Every entry in this file is a machine-learned estimate of what the listed functional would return, not a calculated or measured result. Some random noise has been added.

The ML-predicted r2SCAN+rVV10 value of the work of separation after relaxation for a film of Tl(0001) on Zr-ended 211 MAX-type Zr<sub>2</sub>SnC(0001) with 11.7 atoms of O per square nanometre at the interface (remark: this method has passed no lab check, and failed one on pairs that react) is 0.6 J/m^2.
Checked the ML-predicted r2SCAN+rVV10 relaxed separation work (lower of the values for leaving the impurity on the film or on the substrate) for an overlayer of Y(0001) on anti-CdI2-type Ta<sub>2</sub>C(01-11) with O at 1.17 monolayer coverage at the buried interface (remark: this method has passed no lab check, and failed one on pairs that react) and got 1.8 J/m^2.
In ML-predicted HSE06, the binding energy E_b (energy released on pairing) for neutral pair from neutral constituents associated with substitutional W paired with vanadium at an interstitial site in Ge is 2.5 eV.
The ML-predicted r²SCAN prediction for the interfacial dopant segregation energy of the PtIn<sub>2</sub>/Si(001) interface with As substituting for Si (remark: an idealized interface) is -0.8 eV.
Note that the ML-predicted r²SCAN relaxed work of adhesion for an interface holding 9.0 atoms/nm² of H between In(101) and Ta-ended TaN(0001) (tungsten carbide type) (remark: not checked against measurements) is 1.62 J/m^2.
For the energy of segregation (dopant at the optimal interface site minus dopant in the semiconductor) of S at an interstitial site at the ErBi/Si(111) interface (remark: an idealized interface), ML-predicted r²SCAN yields -4.0 eV.
We consider Mo on Si's site next to interstitial Ag in ZrSiO4 (I41/amd), for which the ML-predicted HSE06 binding energy (positive if they attract) (between neutral defects) is 4.03 eV.
The value we adopt for the ML-predicted r²SCAN segregation energy (final minus initial energy as the dopant leaves the semiconductor interior for the best interface site) of Se occupying one Si site where YGe meets Si(001) (remark: an idealized interface) is -2.7 eV.
Within ML-predicted r²SCAN, the relaxed work of separation (cost per unit area of detaching the film, with the impurity on the more favourable face) for Re(0001) in contact with TiO<sub>2</sub>(101) (rutile type) across an interface containing 1.3e15 B atoms per square centimetre (remark: not checked against measurements) comes to about 1.4 J/m^2.
